{"compound": "Ga4SiSb2Se", "space_group": "I-4", "system": "temperature: 300", "method": "ML-r2SCAN", "average lattice thermal conductivity κL at room temperature without isotope scattering (Boltzmann transport equation, r2SCAN) [W m⁻¹ K⁻¹]": 10.4}
{"compound": "strontium copper platinum oxide (Sr7CuPt2O12)", "space_group": "C2", "system": "at 300 K", "method": "ML-r2SCAN", "isotopically pure lattice thermal conductivity [W m⁻¹ K⁻¹]": 2.67}
{"compound": "Ag3BiP4Se6", "space_group": "P1", "system": "at 300 K", "method": "ML-r2SCAN+rVV10", "isotopically pure lattice thermal conductivity [W m⁻¹ K⁻¹]": 0.49}
{"compound": "strontium beryllium nitride (SrBe2N2)", "space_group": "I4/mcm", "system": "temperature: 300", "method": "ML-r2SCAN", "average lattice thermal conductivity κL at room temperature without isotope scattering (Boltzmann transport equation, r2SCAN) [W m⁻¹ K⁻¹]": 16.3}
{"compound": "CoV2O10Cr2", "space_group": "P2_1/c", "system": "at 300 K", "method": "ML-r2SCAN+U", "isotopically pure lattice thermal conductivity [W m⁻¹ K⁻¹]": 7.0}
{"compound": "HgGe7Te8", "space_group": "R3m", "system": "temperature: 300", "method": "ML-r2SCAN+rVV10", "average lattice thermal conductivity κL at room temperature without isotope scattering (Boltzmann transport equation, r2SCAN) [W m⁻¹ K⁻¹]": 1.11}
{"compound": "BeSiH10C14N8", "space_group": "I-4", "system": "temperature: 300", "method": "ML-r2SCAN", "average lattice thermal conductivity κL at room temperature without isotope scattering (Boltzmann transport equation, r2SCAN) [W m⁻¹ K⁻¹]": 2.08}
{"compound": "K3Ta3O12Ga2", "space_group": "P-62m", "system": "at 300 K", "method": "ML-r2SCAN", "isotopically pure lattice thermal conductivity [W m⁻¹ K⁻¹]": 2.46}
{"compound": "Tm3RbH5I3O12", "space_group": "P-1", "system": "temperature: 300", "method": "ML-r2SCAN", "average lattice thermal conductivity κL at room temperature without isotope scattering (Boltzmann transport equation, r2SCAN) [W m⁻¹ K⁻¹]": 1.57}
{"compound": "La7Al7GeBi2S26", "space_group": "Fddd", "system": "temperature: 300", "method": "ML-r2SCAN", "average lattice thermal conductivity κL at room temperature without isotope scattering (Boltzmann transport equation, r2SCAN) [W m⁻¹ K⁻¹]": 0.94}
{"compound": "calcium magnesium sulfide (Ca2MgS3)", "space_group": "Immm", "system": "at 300 K", "method": "ML-r2SCAN", "isotopically pure lattice thermal conductivity [W m⁻¹ K⁻¹]": 6.3}
{"compound": "CsAgTe", "space_group": "I41/a", "system": "at 300 K", "method": "ML-r2SCAN+rVV10", "isotopically pure lattice thermal conductivity [W m⁻¹ K⁻¹]": 0.38}
{"compound": "cadmium cobalt sulfide (CdCo2S3)", "space_group": "Cc", "system": "at 300 K", "method": "ML-r2SCAN+rVV10", "isotopically pure lattice thermal conductivity [W m⁻¹ K⁻¹]": 9.7}
{"compound": "lithium lead magnesium oxide (Li2PbMgO4)", "space_group": "P-1", "system": "at 300 K", "method": "ML-r2SCAN", "isotopically pure lattice thermal conductivity [W m⁻¹ K⁻¹]": 3.3}
{"compound": "Ta2O5 (tantalum(V) oxide)", "space_group": "C2/c", "system": "at 300 K", "method": "ML-r2SCAN", "isotopically pure lattice thermal conductivity [W m⁻¹ K⁻¹]": 8.9}
{"compound": "SbTe2", "space_group": "P2_1/c", "system": "temperature: 300", "method": "ML-r2SCAN+rVV10", "average lattice thermal conductivity κL at room temperature without isotope scattering (Boltzmann transport equation, r2SCAN) [W m⁻¹ K⁻¹]": 0.81}